Predictions of a model fitted to DFT (not simulated directly)

(10-1)-oriented monoclinic Co3NiGa4 surface (Pm)
functional: ML-r2SCAN
surface energy: 1.61 J m-2

(210)-oriented monoclinic Y2ZnMoC5N6 surface (Cm)
functional: ML-r2SCAN
surface energy: 0.80 J m-2